crystal & symmetry & case & functional & remark & result \\
\hline
Li$_{6}$Pt$_{2}$Sn (10$\bar{1}$4) & R$\bar{3}$m & - & ML-r2SCAN meta-GGA & - & work function φ 3.05 eV \\
P63/mmc Ti2AlC(0001) on P4/ncc Sr3SiO5(101) & - & - & ML-r2SCAN+rVV10 with HSE06 band edges & this method failed a lab check & E$_{c}$ − E$_{F}$ at the interface 1.48 eV \\
amorphous Ge21Si16S43Te20 & - & - & ML-HSE06 hybrid DFT & a learned potential made the glass & predicted band gap excluding tail states 2.17 eV \\
Ca3InN3 & P21/c & Tm on In's site, in the growth that favours it most & ML-r2SCAN with HSE06 band edges & further charges may be stable & formation energy for E$_{F}$ in the middle of the band gap 0.54 eV \\